crystal  space group  system  functional  remark  result
tetragonal MgB₂GeAs₄  I4̄2m  Mg-on-B antisite defect (Mg_{B})  ML-r²SCAN+rVV10 with HSE06 band edges  further charges may be stable  acceptor ionization energy (0/-) 0.06 eV
triclinic CaCo(SeO₄)₂  P1̄  -  ML-r²SCAN+U  without LO-TO splitting  highest-frequency Γ mode without LO–TO splitting 913 cm-1
triclinic RbTlGeO₃  P1̄  missing Tl atom (V_{Tl})  ML-r²SCAN with HSE06 band edges  further charges may be stable  (+/0) level relative to the valence band maximum 0.67 eV
melt-quenched amorphous SiO₂–HfO₂ (68 mol% SiO₂, 32 mol% HfO₂)  -  -  ML-r²SCAN+rVV10  a learned potential made the glass  gravimetric density 4.18 g cm⁻³
orthorhombic BiAsS₃(010) slab  Pna2₁  -  ML-r²SCAN  -  ionization potential 5.82 eV
trigonal intermetallic Tl₂KCu₄₄Ag₆  P3̄m1  -  ML-GGA-PBEsol  -  predicted Eg 0.00 eV
monoclinic Li₃FeS₂O(101̄) slab  C2/m  -  ML-r²SCAN  -  ionization potential 5.05 eV
Ni₃Zn/a-HfSiO₄ gate stack  -  -  ML-r²SCAN  a learned potential made the glass  unrelaxed work of adhesion 0.88 J m-2
Ru(112̄0)/GeSe monolayer contact  -  -  ML-r²SCAN+rVV10  -  rigid work of separation 5.01 J m-2
ZnTiO3  R-3  -  ML-r²SCANh  -  static relative permittivity 23.2
ZrN(100) on SiO₂(001) (I4̄2d)  -  -  ML-r²SCAN+rVV10  this method failed a lab check  ideal work of separation (W_sep) 2.04 J m-2
melt-quenched amorphous SiO₂–La₂O₃–TiO₂ (72.8 mol% SiO₂, 15.6 mol% La₂O₃, 11.6 mol% TiO₂)  -  -  ML-HSE  a learned potential made the glass  predicted electronic band gap taking tail states into account 4.98 eV
diamond(111) covered by Nb₃Sn  -  -  ML-r²SCAN  -  interfacial energy 3.08 J m-2
cubic intermetallic Ta₆InSn(210) slab  Pm3̄  -  ML-r²SCAN  -  WF 4.23 eV
monoclinic NdSbO₄ (neodymium orthoantimonate)  P2₁/c  -  ML-r²SCAN  -  static relative permittivity 15.1
junction between InP₀.₂₅As₀.₇₅ and AlSb₀.₈₇₅As₀.₁₂₅, strained to GaSb (001)  -  -  ML-HSE06 + spin-orbit coupling  this method failed a lab check  conduction band offset of the second layer with respect to the first layer 1.25 eV
melt-quenched amorphous Si₁₅As₇S₇₈ (at.%)  -  -  an ML model of a learned potential  -  specific mass 1.94 g cm⁻³
monoclinic Sr₆Se₅S  C2/m  at 300 K  ML-r²SCAN+rVV10  -  kL (no isotope scattering) 9.1 W/mK
junction between In₀.₉₃₇₅Al₀.₀₆₂₅As₀.₈₇₅Sb₀.₁₂₅ and Al₀.₁₈₇₅In₀.₈₁₂₅As, strained to GaSb (001)  -  -  ML-HSE06 + spin-orbit coupling  this method failed a lab check  valence band offset of the first layer with respect to the second layer 0.14 eV
Mo₃Nb/a-HfO₂ gate stack  -  -  ML-r²SCAN  a learned potential made the glass; this method failed a lab check  gate electrode EWF 3.81 eV
trigonal calcium iron nitride CaFe₂N₂  P3̄m1  -  ML-r²SCAN, quasi-harmonic to first order  -  average linear CTE at room temperature (r2SCAN) 9.5 10⁻⁶/K
AlP(001) covered by Y₅Ge₃  -  -  ML-r²SCAN  -  interfacial energy -0.15 J m-2
4H-SiC(0001̄) covered by YNi  -  -  ML-r²SCAN with HSE06 band edges  this method failed a lab check  n-type barrier height 1.75 eV
monoclinic strontium calcium oxide Sr₂CaO₃  P2/m  -  ML-r²SCAN  -  predicted Eg 3.78 eV